Surrogate-model predictions

Within estimated r²SCAN+rVV10, Pm-3m LuMg(111) on I4/mmm Gd2BiO2(101) is found to have a W_sep of 2.43 J m⁻². the Zr (0001)–scheelite-structured CaMoO₄ (001) interface was studied in estimated r²SCAN+rVV10 (remark: this method failed a lab check: a work of adhesion's change between two substrates), where its W_sep equals 2.79 J m⁻². Within estimated r²SCAN+rVV10, Co (0001) [P6₃/mmc] on top of Ca₂Sn (100) [Pnma] (remark: this method failed a lab check: work of separation) is found to have a W_sep of 1.57 J m⁻². Within estimated r²SCAN+rVV10, YH₂ (110) [Fm3̄m] on top of ZnSnF₆ (011̄2) [R3̄] (remark: this method failed a lab check: work of separation) is found to have a W_sep of 3.94 J m⁻². TiN (100) [Fm3̄m] on top of HoTe (100) [Fm3̄m] was studied in estimated r²SCAN+rVV10, where its W_sep equals 1.12 J m⁻². CaWO₄ (101) [I4₁/a] on top of CaF₂ (111) [Fm3̄m] was studied in estimated r²SCAN+rVV10, where its W_sep equals 0.63 J m⁻². Cmcm CaTi2O4(021) on P-3m1 Ta2C(01-11) was studied in estimated r²SCAN+rVV10, where its W_sep equals 3.45 J m⁻². Within estimated r²SCAN+rVV10, Bi (011̄2) [R3̄m] on top of Co₂Si (100) [Pnma] is found to have a W_sep of 2.56 J m⁻². Fm-3m Pd(100) on P43212 Cu2S(101) was studied in estimated r²SCAN+rVV10 (remark: this method failed a lab check: work of separation), where its W_sep equals 2.35 J m⁻². Within estimated r²SCAN+rVV10, P6/mmm ZrB2(10-11) on Pm-3m Sc3InN(100) is found to have a W_sep of 2.93 J m⁻². Within estimated r²SCAN+rVV10, LiZnP (110) [F4̄3m] on top of AlF₃ (101̄4) [R3̄c] is found to have a W_sep of 0.9 J m⁻². LaMg₃ (110) [Fm3̄m] on top of Na₃OCl (100) [Pm3̄m] was studied in estimated r²SCAN+rVV10 (remark: this method failed a lab check: work of separation), where its W_sep equals 1.34 J m⁻². Pa-3 ZnSe2(110) on Fm-3m LiI(100) was studied in estimated r²SCAN+rVV10, where its W_sep equals 0.26 J m⁻². ThSe (100) [Fm3̄m] on top of Ar (110) [Fm3̄m] was studied in estimated r²SCAN+rVV10 (remark: this method failed a lab check: work of separation), where its W_sep equals 0.08 J m⁻². Within estimated r²SCAN+rVV10, YNi₂ (111) [Fd3̄m] on top of Pb (110) [Fm3̄m] is found to have a W_sep of 2.28 J m⁻². Pbca PdSe2(001) on P63/mmc SrCuAs(10-10) was studied in estimated r²SCAN+rVV10, where its W_sep equals 0.88 J m⁻².